Crystal & Symmetry & System & Theory & Remark & Result \\
\hline
InP0.9375Sb0.0625/Al0.375Ga0.625As0.5625Sb0.4375, coherently strained to (001)-oriented InP & - & - & ML-HSE06 + SOC & this method failed a lab check & valence-band offset (InP0.9375Sb0.0625 minus Al0.375Ga0.625As0.5625Sb0.4375) -0.44 eV \\
Cs3AsO4 & Pnma & - & ML-DFT-r2SCAN & - & static dielectric constant 8.6 \\
melt-quenched amorphous Co-Fe-B-Nb (33 at.% Fe, 22 at.% B and 6 at.% Nb, balance Co) & - & - & ML-DFT-r2SCAN & a learned potential made the glass; the modulus is about 15% above a fully relaxed glass's & Young modulus 184 GPa \\
tetragonal Ba2ZnN2(110) on a cubic Si(110) substrate, coincidence cell 2 & - & - & ML-r2SCAN+rVV10 with HSE06 band edges & - & valence-band offset (Ba2ZnN2 minus Si) -0.55 eV \\
glassy SiYON (26.8 at.% Si, 8.5 at.% Y, 61.5 at.% O and 3.2 at.% N) & - & - & an ML model of a learned potential & - & dens. 2.96 g/cm^3 \\
VCr2Si6 & C222, No. 21 & (100) slab & ML-DFT-r2SCAN & - & vacuum work function 4.27 eV \\
RaCaCu2Sb2 & C2/m & - & ML-DFT-HSE06 & - & estimated band gap 0.07 eV \\
K2Zn21Se22 & P-4m2 & - & an ML model of an optimally tuned hybrid with spin-orbit coupling & - & estimated band gap 2.53 eV \\
Hg4SnSe5 & I-4m2, No. 119 & - & ML-r2SCAN+rVV10 & - & shear modulus 11.1 GPa \\
amorphous Ru75Al25 oxynitride with 14% N & - & - & ML-DFT-HSE06 & a learned potential made the glass & estimated band gap (tail states included) 3.21 eV \\
ZnGa2Te2Se2 & C2, No. 5 & - & ML-r2SCAN and r2SCAN+rVV10 & - & optical dielectric constant 8.1 \\
AcCuSb2 & P4/nmm, No. 129 & - & ML-r2SCAN, from the Fermi surface & - & mean intraband plasma frequency 4.67 eV \\